Machine-learning estimates, not calculations

monoclinic HfO2 [P21/c], substitutional Ba on the Hf site directly beside substitutional Re on the Hf site by ML-estimated HSE06 -> binding energy (positive if they attract) (Ba_Hf(-2) + Re_Hf(-2) → Ba_Hf–Re_Hf(-4)) -0.66 eV
wurtzite BeO, Li_Be-Mg_Be pair by ML-predicted HSE06 -> fixed-charge binding energy (q = -1) -0.08 eV
bixbyite In2O3 [Ia-3], C_O-Li_i complex by ML-HSE06 -> charge-conserving binding energy for C_O(+6) + Li_i(+1) → C_O–Li_i(+7) -1.68 eV
bulk 2H-MoS2, niobium substituting for molybdenum next to a Cl_i interstitial by ML-estimated HSE06 -> binding energy for E_F pinned at the valence band's top 0.78 eV
cassiterite (tin dioxide), Zn-for-Sn substitution adjacent to interstitial vanadium by ML-predicted HSE06 (remark: shallow levels aren't counted) -> transition level above valence band (+2/+1) 0.25 eV
quartz-type GeO2, As at a site normally held by O directly beside the Ti-on-Ge substitution by estimated HSE06 -> complex binding energy for total charge 0 0.18 eV
wurtzite ZnO, interstitial Fe and substitutional Na on the Zn site on neighbouring sites by estimated HSE06 -> binding energy for E_F pinned at the valence band's top 2.02 eV
zinc-blende InP, N on P's site next to W on In's site by surrogate HSE06 -> reaction energy gain for N_P(0) + W_In(+3) → N_P–W_In(+3) -0.14 eV
wurtzite AlN [P63mc], As on N's site next to Zn on Al's site by surrogate HSE06 -> fixed-charge binding energy for As_N(+2) + Zn_Al(0) → As_N–Zn_Al(+2) 2.26 eV
diamond, Co at an interstitial site directly beside the Zn-on-C substitution by ML-estimated HSE06 (remark: shallow levels aren't counted) -> (+1/0) level measured from the valence band maximum 1.09 eV
Ga2O3 [C2/m], Mo migration by the interstitial mechanism, β-phase, charge 0 by estimated r2SCAN -> hopping barrier for long-range diffusion 1.02 eV
monoclinic ZrO2, first-neighbour pair formed by a single In atom replacing Zr and Ag at a site normally held by Zr by surrogate HSE06 -> binding energy (positive if they attract) (Ag_Zr(-1) + In_Zr(-1) → Ag_Zr–In_Zr(-2)) 0.21 eV
α-quartz SiO2 [P3221], As occupying one O site paired with the F-on-O substitution at nearest-neighbour distance by ML-HSE06 -> binding energy in the neutral charge state 4.18 eV
diamond-cubic Ge [Fd-3m], N at a substitutional site paired with vanadium at a substitutional site by ML-hybrid DFT (HSE06) (remark: shallow levels aren't counted) -> E(0/1−) - E_VBM 0.74 eV
rutile TiO2 [P42/mnm], C_O-Cl_O complex by surrogate HSE06 -> stabilization energy of the pair in C_O(+6) + Cl_O(+1) → C_O–Cl_O(+7) 0.05 eV
hexagonal La2O3, Ga_La substitution paired with Na on the La site by estimated HSE06 -> equilibrium binding energy at mid-gap 0.19 eV
litharge-type SnO, substitutional N on the O sublattice next to a N atom at an interstitial site by ML-predicted HSE06 -> binding energy for N_O(-1) + N_i(+1) → N_O–N_i(0) 1.05 eV
4H-SiC, Au on the C site paired with substitutional B on the C sublattice by ML-HSE06 (remark: shallow levels aren't counted) -> transition level above valence band (+2/+1) 0.09 eV
sapphire (Al2O3), single P atom replacing O and F on the O sublattice side by side by estimated HSE06 -> binding energy (positive if they attract) (F_O(+1) + P_O(0) → F_O–P_O(+1)) 0.33 eV
fluorite CeO2, interstitial hydrogen beside nitrogen substituting for oxygen by ML-HSE06 -> energy gain upon N_O(-1) + H_i(+1) → N_O–H_i(0) 1.01 eV
HfZrO4 [Pc], substitutional barium on the zirconium sublattice paired with a hydrogen interstitial, an ordered alloy by ML-HSE06 (remark: shallow levels aren't counted) -> transition level above valence band (+1/-1) 1.43 eV
YOF [R-3m], Hf migration by the vacancy mechanism, rhombohedral, on Y's site, paired with a vacancy of Y, charge -2 by ML-predicted HSE06 -> long-range migration barrier 3.28 eV
β-Si3N4, 1NN complex of one P atom in place of a host Si atom with substitutional Na on the Si site by ML-estimated HSE06 (remark: shallow levels aren't counted) -> transition level above valence band (-2/-4) 5.34 eV
Y3Al5O12 [Ia-3d], As migration by the interstitial mechanism, garnet, charge +1 by estimated r2SCAN -> migration barrier 0.93 eV
zircon-type HfSiO4, In_Si substitutional defect as a nearest neighbour of Y at a site normally held by Si by ML-estimated HSE06 -> binding energy (positive if they attract) (In_Si(0) + Y_Si(+1) → In_Si–Y_Si(+1)) 0.45 eV
bixbyite Sc2O3, diffusing Ge interstitials, q = 0 by estimated r2SCAN -> kinetic barrier to long-range diffusion 1.07 eV
MgO [Fm-3m], substitutional Sr on the Mg sublattice diffusing with a Mg vacancy, q = -2, rock-salt by estimated HSE06 -> long-range migration barrier 2.39 eV
rhombohedral LaAlO3 [R-3c], Al vacancy as a nearest neighbour of the Al vacancy by ML-estimated HSE06 -> binding energy (attraction positive) for v_Al(-3) + v_Al(-1) → v_Al–v_Al(-4) 0.05 eV
silicon, F on Si's site next to interstitial Na by surrogate HSE06 -> binding energy associated with F_Si(-1) + Na_i(+1) → F_Si–Na_i(0) 1.34 eV
cuprite Cu2O, I_O-V_Cu pair by ML-estimated HSE06 (remark: shallow levels aren't counted) -> 0/-1 level, VBM-referenced 2.02 eV
zinc-blende ZnSe, K on Zn's site next to Mg on Zn's site by surrogate HSE06 (remark: shallow levels aren't counted) -> 0/-1 level relative to the VBM 0.17 eV